Estimated by a model fitted to DFT

## rhombohedral LaAlO3, nearest-neighbor pair of a N_O substitution and molybdenum substituting for lanthanum
surrogate HSE06 results
defect-pair binding energy for Mo_La(+3) + N_O(+1) → Mo_La–N_O(+4): 0.45 eV

## wurtzite ZnO, nearest-neighbour pair of an interstitial Cu atom and a single Ga atom replacing Zn
surrogate HSE06 results
charge-conserving binding energy for Ga_Zn(+1) + Cu_i(+2) → Ga_Zn–Cu_i(+3): -1.12 eV

## Hf0.5Zr0.5O2 in hafnia's polar orthorhombic form, with Hf and Zr in alternate (001) planes, Ag_Zr-Zn_Hf pair
ML-predicted HSE06 results
charge-conserving binding energy for Ag_Zr(0) + Zn_Hf(+1) → Ag_Zr–Zn_Hf(+1): 0.93 eV

## hexagonal GaN, one P atom in place of a host N atom immediately neighbouring the I_N substitutional defect
estimated HSE06 results
stabilization energy of the pair in I_N(0) + P_N(0) → I_N–P_N(0): 0.14 eV

## diamond cubic Si (Fd-3m), complex of boron at a silicon site and a S_Si substitution
estimated HSE06 results
binding energy (positive if they attract) (B_Si(-1) + S_Si(+2) → B_Si–S_Si(+1)): 0.8 eV

## zinc-blende InP (F-43m), silicon in place of one phosphorus atom beside fluorine replacing a phosphorus atom
surrogate HSE06 results
binding energy for F_P(0) + Si_P(-1) → F_P–Si_P(-1): 0.3 eV

## α-SnO (P4/nmm), As_O-Mg_Sn pair
ML-estimated HSE06 results
binding energy (positive if they attract) (As_O(-1) + Mg_Sn(0) + h⁺ → As_O–Mg_Sn(0)): 0.59 eV

## tetragonal SrTiO3 (I4/mcm), complex of the Al-on-Ti substitution and Ga at a site normally held by O at nearest-neighbour separation
estimated HSE06 results
association energy for Al_Ti(-1) + Ga_O(0) → Al_Ti–Ga_O(-1): 0.38 eV

## zinc-blende AlAs, As monovacancy immediately neighbouring a vacancy on the As sublattice
ML-HSE06 results
charge-conserving binding energy for v_As(-1) + v_As(+1) → v_As–v_As(0): 1.15 eV

## β-Ga2O3 (C2/m), complex of substitutional Sn on the Ga sublattice and a Mn atom at an interstitial site
estimated HSE06 results
binding energy (positive if they attract) (Fermi level at mid-gap): -0.94 eV

## cubic GaAs, Mo_Ga substitution beside aluminum on the gallium site
ML-estimated HSE06 results
charge-conserving binding energy for Al_Ga(0) + Mo_Ga(+2) → Al_Ga–Mo_Ga(+2): -0.06 eV

## diamond (C), B at a C site paired with a F atom occupying a C site
estimated HSE06 results
binding energy (positive if they attract) (B_C(-1) + F_C(-1) → B_C–F_C(-2)): 0.74 eV

## 4H-SiC, complex of one C atom in an interstitial position and Ti substituting for C at nearest-neighbour separation
estimated HSE06 results
binding energy (positive if they attract) (Ti_C(+1) + C_i(+2) → Ti_C–C_i(+3)): 1.39 eV

## bulk 2H-WS2, one Si atom in place of a host W atom and the Ni_i defect on neighbouring sites
ML-HSE06 results
binding energy (positive if they attract) (Si_W(-1) + Ni_i(0) → Si_W–Ni_i(-1)): 1.22 eV

## m-HfO2, Te substituting for O adjacent to substitutional Ti on the Hf site
surrogate HSE06 results
pair binding energy (Te_O(0) + Ti_Hf(0) → Te_O–Ti_Hf(0)): 1.09 eV

## zinc-blende ZnS, Ti_Zn-Cl_i pair
surrogate HSE06 results
binding energy with pair and constituents neutral: 1.98 eV

## cubic In2O3, P at a site normally held by O paired with the P_In substitutional defect at nearest-neighbour distance
estimated HSE06 results
binding energy evaluated at mid-gap: 0.35 eV

## wurtzite AlN, Na atom occupying an Al site paired with a Na_i interstitial
ML-estimated HSE06 results
neutral-state association energy: 5.6 eV

## SiGe, ordered as zinc blende (the real alloy is random), complex of K at a Ge site and a Cr interstitial
ML-HSE06 results
Fermi-level-dependent binding energy at the valence band's top: 0.82 eV

## θ-Al2O3 (C2/m), substitutional C on the O sublattice paired with In replacing an Al atom
surrogate HSE06 results
complex binding energy for total charge +4: 0.4 eV

## bulk hexagonal BN, single Mg atom replacing B with Ge at a site normally held by B as its nearest neighbour
estimated HSE06 results
binding energy (positive if they attract) (Ge_B(-1) + Mg_B(-1) → Ge_B–Mg_B(-2)): -0.04 eV

## hexagonal La2O3, Zn_La-F_i pair
surrogate HSE06 results
complex binding energy for total charge -2: 0.25 eV

## monoclinic ZrO2, Si at a site normally held by Zr directly beside In on the Zr sublattice
surrogate HSE06 results
pair binding energy at total charge +2: 0.48 eV

## β-Si3N4, O at a site normally held by N and P occupying one N site side by side
ML-predicted HSE06 results
energy lowering upon pairing, O_N(+1) + P_N(+1) → O_N–P_N(+2): -0.42 eV